# Neural-network predictions for real and hypothetical materials (not calculations)

CaAg2SiSe4 (space group I222, orthorhombic); ML-r²SCAN+rVV10; phonon free energy at 200 K -8.1 meV atom⁻¹
In2AlMoO6 (space group R3, rhombohedral), evaluated at temperature T = 300 K; ML-r²SCAN+U; tunnelling contribution as a percentage of thermal conductivity 2.3
MgNb2Se4 (space group Pnnm, orthorhombic), (010) surface plane, from the bulk band edges; ML-r²SCAN; EA 2.46 eV
La2Sc7Zn4Au4 (space group P-3m1); ML-r²SCAN; luminous transmittance of a 10 nm thick film 30.9 %
Zr5In (space group P-62m, hexagonal); ML-r²SCAN; imaginary part of the dielectric constant due to interband transitions at 1.25 eV 40.9
orthorhombic potassium metaaluminate; ML-HSE06; predicted Eg (direct) 5.84 eV
KAu3Se2 (space group P-3m1, trigonal); ML-r²SCAN+rVV10; predicted change in band gap per unit volumetric strain 3.79 eV
Sr4Mg3In (space group P4/mmm, tetragonal); ML-r²SCAN; imaginary part of the dielectric constant due to interband transitions at 5 eV 2.12
CaMg14Zr (space group P4/mmm, tetragonal); ML-r²SCAN; predicted band gap in the presence of spin-orbit coupling 0.01 eV
Y2Rh4CoB4 (space group Fmmm, orthorhombic); ML-r²SCAN; smallest principal Drude plasma energy ħω_p 2.66 eV
Y2ZnNiSe5 (space group Pm, monoclinic); ML-HSE06; predicted band gap in the presence of spin-orbit coupling 1.31 eV
MgBa2Sb5 (space group Imm2); ML-r²SCAN; reflectance at 650 nm 45.1 %
YAcO3 (space group P63cm, hexagonal); ML-r²SCAN; phonon free energy at 600 K -88 meV atom⁻¹
Hg25Te8Se5S12 (space group P3m1, trigonal); ML-r²SCAN+rVV10; elastic constant C33 72 GPa
HfTi3Nb4Al10Cu2 (space group P4mm, tetragonal); ML-r²SCAN; percentage of solar radiation absorbed by an opaque slab 42.7 %
YCd6Ga3O12 (space group Pbcn); ML-r²SCAN with spin–orbit coupling; SOC-induced conduction-band spin splitting 0.0 meV